Estimates, from a fitted model

compound | ML-estimated average volume per atom [Å³]
K₂W₂SiO₈F₂ | 14.64
KV2H4RuO9 | 11.49
IrGa2NiAl4 | 15.20
InPd₂I₅ | 33.6
SrAl₄Ni₂ | 17.31
CsH₃C₃TeN₂O₃ (P2₁/c) | 15.25
Y₃Sr₄Si₄ | 28.7
Be2Br6O7 | 19.92